Machine-learning estimates, not calculations

{"compound": "K2Te(110) [Fm-3m] on top of YScO3(001) [Pnma]", "method": "estimated r2SCAN+rVV10", "ideal work of separation (W_sep) [J m⁻²]": 0.88}
{"compound": "BaSnO3(110) [Pm-3m] on top of IrAs3(110) [Im-3]", "method": "estimated r2SCAN+rVV10", "ideal work of separation (W_sep) [J m⁻²]": 1.72}
{"compound": "Fm-3m ThN(100) on P4/mbm Ta3B2(100)", "method": "estimated r2SCAN+rVV10", "ideal work of separation (W_sep) [J m⁻²]": 2.37}
{"compound": "Ru4Si3(001) [Pnma] on top of LaRh2(100) [Fd-3m]", "method": "estimated r2SCAN+rVV10", "ideal work of separation (W_sep) [J m⁻²]": 3.77}
{"compound": "PdSb2(100) [Pa-3] on top of Mg2Si(110) [Fm-3m]", "method": "estimated r2SCAN+rVV10", "remark": "this method failed a lab check: work of separation", "ideal work of separation (W_sep) [J m⁻²]": 1.23}
{"compound": "P-3m1 ZrTe2(0001) on Pm-3m SrTl(100)", "method": "estimated r2SCAN+rVV10", "ideal work of separation (W_sep) [J m⁻²]": 1.43}
{"compound": "Be(0001) [P63/mmc] on top of YGa2(0001) [P6/mmm]", "method": "estimated r2SCAN+rVV10", "ideal work of separation (W_sep) [J m⁻²]": 2.76}
{"compound": "Cr(110) on Al-ended LiAlO2(101) (γ-LiAlO2 structure)", "method": "estimated r2SCAN+rVV10", "remark": "this method failed a lab check: a work of adhesion's change between two substrates", "separation work [J m⁻²]": 1.91}